At the ML-r²SCAN level, NbSb3P6O24 in Pm (at T = 300 K) shows a frequency below which phonons contribute 90% of κ_L of 239 cm⁻¹.
At the ML-r2SCAN+rVV10 shifted to the HSE06 gap level, PdK2P2S6 in P2_1/c shows an E_onset (direct absorption, α = 1/μm) of 2.80 eV.
At the ML-r²SCAN level, Ta6GaTe12Pd in R-3 shows a product of bulk resistivity and mean free path (ρ_0λ) along the optimal axis of 35.5 ×10⁻¹⁶ Ω m².
At the ML-r2SCAN+rVV10 level, Ga(010) on an orthorhombic perovskite-type CaTiO3(001) substrate (remark: this method failed a lab check) shows an equilibrium wetting angle θ_eq of 109 deg.
At the ML-r2SCAN+SOC level, CeSr2KSe4 in P2/m shows a r2SCAN band gap with spin-orbit coupling of 0.86 eV.
At the ML-r²SCAN level, ordered ThRh2Sn0.5Ge1.5 in P-4m2 shows a Young's modulus E of 133 GPa.
According to ML-r2SCAN+rVV10, Sr5InSn5Te9 in P4/mmm has an interband part of Im ε(ω) at a photon energy of 1 eV of 10.3.
At the ML-r2SCAN+rVV10 level, Li2CsPSe4 in I-42d shows a m_e* along c of 0.61 m0.